Estimated by a model fitted to DFT

With surrogate r2SCAN+rVV10, we obtain for LaCuO$_3$(10$\bar{1}$4) on a hexagonal GaN(11$\bar{2}$0) substrate (remark: this method failed a lab check: work of separation) a work of separation of 1.9 J/m^2.
With surrogate r2SCAN+rVV10, we obtain for Pnma PtSi(011) on I41/a BaMoO4(101) (remark: this method failed a lab check: work of separation) a work of separation of 0.83 J/m^2.
With surrogate r2SCAN+rVV10, we obtain for the B-terminated MgB$_2$(10$\bar{1}$4) (aluminium diboride structure)–Sb(0001) interface (remark: this method has passed no lab check, and failed one on pairs that react) a work of separation of 0.57 J/m^2.
With surrogate r2SCAN+rVV10, we obtain for Ti$_5$Se$_4$(110) on a SrMg$_2$As$_2$(10$\bar{1}$1) substrate (remark: this method failed a lab check: work of separation) a work of separation of 0.69 J/m^2.
Calculations on TaSb$_2$(20$\bar{1}$) on a BaSiO$_3$(001) substrate with surrogate r2SCAN+rVV10 (remark: this method failed a lab check: work of separation) yield a work of separation of 0.4 J/m^2.
Calculations on ZrN(100) on an Ag(110) substrate with surrogate r2SCAN+rVV10 yield a work of separation of 1.62 J/m^2.
With surrogate r2SCAN+rVV10, we obtain for LiCl(100) on a KNbO$_3$(100) substrate a work of separation of 0.3 J/m^2.
With surrogate r2SCAN+rVV10, we obtain for ZrH$_2$(101) on a hexagonal GaN(11$\bar{2}$0) substrate (remark: this method failed a lab check: work of separation) a work of separation of 1.82 J/m^2.
With surrogate r2SCAN+rVV10, we obtain for I4/mcm Zr2Ni(110) on Pnnm NiSb2(101) a work of separation of 2.95 J/m^2.
With surrogate r2SCAN+rVV10, we obtain for NdSb(100) on a MnF$_2$(100) substrate (remark: this method failed a lab check: work of separation) a work of separation of 1.03 J/m^2.
With surrogate r2SCAN+rVV10, we obtain for CuPN$_2$(100) on a MgTiO$_3$(0001) substrate a work of separation of 1.86 J/m^2.
Calculations on NbIr(101) on a Ba$_2$TiO$_4$(001) substrate with surrogate r2SCAN+rVV10 (remark: this method failed a lab check: work of separation) yield a work of separation of 1.3 J/m^2.